## P-3m1 Zr5Te6(11-20) on Fm-3m HfO2(111)
ML-r2SCAN+rVV10 with HSE06 band edges results
remark: this method failed a lab check
electron injection barrier: 0.96 eV

## P-3m1 HfTe2(0001) on Im-3 IrP3(100)
ML-r2SCAN+rVV10 with HSE06 band edges results
remark: this method failed a lab check
electron injection barrier: 0.88 eV

## NbAs(001) contact on ZnSe<sub>2</sub>(100)
ML-r2SCAN+rVV10 with HSE06 band edges results
remark: this method failed a lab check
electron injection barrier: 1.23 eV

## ScAl<sub>3</sub>(100) contact on tetragonal HfO<sub>2</sub>(100)
ML-r2SCAN+rVV10 with HSE06 band edges results
remark: this method failed a lab check
electron injection barrier: 1.58 eV

## ScAs(100) contact on BeAl<sub>2</sub>O<sub>4</sub>(100), coincidence cell 2
ML-r2SCAN+rVV10 with HSE06 band edges results
remark: this method failed a lab check
electron injection barrier: 4.85 eV

## TbHg(100) contact on CaMgF<sub>4</sub>(110) [Cmc2<sub>1</sub>]
ML-r2SCAN+rVV10 with HSE06 band edges results
remark: this method failed a lab check; 4f levels left out
electron injection barrier: 1.41 eV

## Zr<sub>3</sub>Al<sub>3</sub>C<sub>5</sub>(0001) contact on IrSb<sub>3</sub>(110)
ML-r2SCAN+rVV10 with HSE06 band edges results
remark: this method failed a lab check
electron injection barrier: 0.88 eV

## IrO<sub>2</sub>(110) contact on CuInSe<sub>2</sub>(101)
ML-r2SCAN+rVV10 with HSE06 band edges results
remark: this method failed a lab check
electron injection barrier: 0.14 eV

## P6/mmm SrPd5(0001) on P-3m1 BaMg2Sb2(10-11), fit 2
ML-r2SCAN+rVV10 with HSE06 band edges results
remark: this method failed a lab check
electron injection barrier: 0.55 eV

## Pm-3m FeRh(100) on I-42m Cu2HgSiTe4(001)
ML-r2SCAN+rVV10 with HSE06 band edges results
remark: this method failed a lab check
electron injection barrier: 0.34 eV

## P63/mmc Ti(10-10) on Pnma Sb2S3(100)
ML-r2SCAN+rVV10 with HSE06 band edges results
remark: this method failed a lab check
electron injection barrier: 0.63 eV

## MgAg(111) contact on MgAl<sub>2</sub>O<sub>4</sub>(100), coincidence cell 3
ML-r2SCAN+rVV10 with HSE06 band edges results
remark: this method failed a lab check
electron injection barrier: 2.60 eV

## P63/mmc Nb2AlC(0001) on P-3m1 Ba5Ta4O15(0001), fit 2
ML-r2SCAN+rVV10 with HSE06 band edges results
remark: this method failed a lab check
electron injection barrier: 0.42 eV

## Al(100) contact on CuGaSe<sub>2</sub>(110), coincidence cell 3
ML-r2SCAN+rVV10 with HSE06 band edges results
remark: this method failed a lab check
electron injection barrier: 0.37 eV

## Pmmn Cu3Sn(001) on R-3 In6WO12(12-3-1)
ML-r2SCAN+rVV10 with HSE06 band edges results
remark: this method failed a lab check
electron injection barrier: 0.35 eV

## PtTe<sub>2</sub>(0001) contact on YScO<sub>3</sub>(110)
ML-r2SCAN+rVV10 with HSE06 band edges results
remark: this method failed a lab check
electron injection barrier: 4.27 eV

## Cr<sub>2</sub>AlC(0001) contact on hexagonal CuI(0001)B, coincidence cell 3
ML-r2SCAN+rVV10 with HSE06 band edges results
remark: this method failed a lab check
electron injection barrier: 1.50 eV

## I4/mmm In(110) on F-43m ScNiSb(100)
ML-r2SCAN+rVV10 with HSE06 band edges results
remark: this method failed a lab check
electron injection barrier: 0.19 eV

## Fm-3m ScAs(100) on Pm-3m BaSnO3(110)
ML-r2SCAN+rVV10 with HSE06 band edges results
remark: this method failed a lab check
electron injection barrier: -0.52 eV

## Fd-3m YPt2(110) on Fd-3m Bi2Sn2O7(110)
ML-r2SCAN+rVV10 with HSE06 band edges results
remark: this method failed a lab check
electron injection barrier: 0.64 eV

## Tc(0001) contact on ZrSe<sub>3</sub>(101)
ML-r2SCAN+rVV10 with HSE06 band edges results
remark: this method failed a lab check
electron injection barrier: 0.49 eV

## LuRh<sub>2</sub>(110) contact on AlSb(110)
ML-r2SCAN+rVV10 with HSE06 band edges results
remark: this method failed a lab check
electron injection barrier: 0.99 eV

## TaN(10-10) [P-62m] contact on Na<sub>2</sub>Te(110)
ML-r2SCAN+rVV10 with HSE06 band edges results
remark: this method failed a lab check
electron injection barrier: 0.67 eV

## Pt(110) contact on CaPtF<sub>6</sub>(01-12)
ML-r2SCAN+rVV10 with HSE06 band edges results
remark: this method failed a lab check
electron injection barrier: 1.21 eV